Properties predicted by machine learning for known or invented materials:

S on Sr's site in SrFe2S4 (I422) was studied in ML-r2SCAN+rVV10 with HSE06 band edges (remark: further charges may be stable), where its trap level E_t − E_v (+/0) equals 0.52 eV.
Within ML-hybrid DFT (HSE06), the point defect N_i in MgS2Ti2N2 (C2/c, No. 15) (remark: further charges may be stable) is found to have a trap level E_t − E_v (+/0) of 0.50 eV.
Within ML-DD-RSH-CAM, F on O's site in Ba2MgSi2O7 (P-421m) (remark: further charges may be stable) is found to have a trap level E_t − E_v (+/0) of 6.98 eV.
The point defect S_Zn in Zn3Se2S (Cc, No. 9) was studied in ML-r2SCAN+rVV10 with HSE06 band edges (remark: further charges may be stable), where its trap level E_t − E_v (+/0) equals 0.51 eV.